Estimated by a model fitted to DFT

surrogate HSE06 gives Y_Hf–Va_Hf in ordered Hf0.5Zr0.5O2 (Pc) (atomically ordered alloy) (remark: shallow levels aren't counted) a transition level ε(−5/−3) measured from the VBM of 2.16 eV.